However they are worded, all statements below give machine-learned estimates of the named method's results, not calculations or measurements. Some random noise has been added.

Surrogate DFT-HSE06 pairing energy (neutral pair from neutral constituents, positive if bound) for an aluminum–hafnium defect pair (Al_Si–Hf_Ge) in zinc-blende Si0.5Ge0.5 (F-43m, cubic, ordered alloy): 0.28 eV.
The surrogate DFT-HSE06 interstitial-to-cluster binding energy for the defect in diamond cubic Si (Fd-3m) made by adding a single Pt interstitial to the vacancy-centred Zn2V cluster (remark: all defects neutral) is 3.5 eV.
For the fluorine-iron pair (FGe–FeGe) in germanium, we find the surrogate DFT-HSE06 E<sub>bind</sub> (neutral pair from neutral constituents, energy released on pairing) to be 1.5 eV.
[surrogate DFT-HSE06] The binding energy of the complex (energy released on pairing) for neutral pair from neutral constituents for In on Ge's site next to Mg on Si's site in zinc-blende SiGe (F-43m, an ordered alloy) is 1.0 eV.
System: In on Ge's site next to Re on Ge's site in zinc-blende SiGe (F-43m, an ordered alloy); functional: surrogate DFT-HSE06; E_bind for neutral pair from neutral constituents (isolated defects minus complex): 0.87 eV.
The entry for a complex of a Nb dopant on a Ge site and a Ni dopant on a Ge site in zinc blende SiGe (ordered alloy structure) records the surrogate DFT-HSE06 binding energy Eb (neutral pair from neutral constituents, energy cost of separating the pair) as 1.6 eV.
Here the interstitial trapping energy for the Cl interstitial held at the PV complex in α-germanium (remark: all defects neutral) is given by surrogate DFT-HSE06 as 2.9 eV.
Here the cluster binding energy (isolated neutral vacancy and dopants minus the neutral cluster) for a complex of one vacancy and one Se and one Sn on adjoining lattice sites in elemental silicon (Si) is given by surrogate DFT-HSE06 as 3.86 eV.
The binding energy Eb (neutral defects, energy cost of separating the pair) obtained with surrogate DFT-HSE06 for a pair made of the Pd interstitial and the C interstitial in diamond cubic Si (Fd-3m) is 1.0 eV.
The surrogate DFT-HSE06 result for the binding energy E_b (positive means attraction) for neutral defects of a complex of La at the Ge position and S at the Ge position in zinc-blende Si0.5Ge0.5 (an ordered alloy) is 1.9 eV.
At the surrogate DFT-HSE06 level, the attachment energy (one extra neutral interstitial joining a neutral cluster, positive if bound) for a vacancy with two Al on neighbouring lattice sites in diamond-cubic germanium (Fd-3m) after capturing vanadium at an interstitial site is 2.5 eV.
Result for Sn on Ge's site next to interstitial Ru in zinc-blende SiGe (F-43m, an ordered alloy), surrogate DFT-HSE06 level, association energy for neutral defects (positive if bound): -0.13 eV.
